# Predictions of a model fitted to DFT

With ML-r2SCAN shifted to the HSE06 gap, we obtain for tetragonal LaAgZnF₆ in P4₂nm, tetragonal a linear absorption coefficient (direct transitions, 589 nm) of 0.0 per μm.